Estimates, from a fitted model

# ML-estimated highest phonon frequency ω_max [cm⁻¹]; ML-estimated volume modulus [gigapascals]
Sn3Fe2Li2Sr2 is 309, 45.9
CoGaY2O6 is 690, 191
IrNbSe4 [Pmn2_1] is 298, 53
CaIr0.4Pt0.6O3 is 674, 165
TaCs2SeN3 is 1221, 27.2
CoAl1.9917Cr0.0067Hf0.0001Ru0.0015O4 [Pnma] is 786, 214
Cd3ZnSe4O12 is 809, 53
FeIn2Te4 is 201, 29.3
CaSr2Si2O7 is 1006, 98
Cd(ClO3)2 is 1060, 21.0
GdCs3F6 [Fm-3m] is 388, 27.5
V6Br4O2 is 487, 40.3
Cs2Zn3B16O28 is 1488, 77
LiSeCP is 1452, 17.3
Tb(FeGe3)4 is 298, 115
Sc0.94Y0.06N is 507, 216